{"compound": "Rb2HPO4", "space_group": "Cmc21", "method": "ML-r2SCAN", "birefringence": 0.029}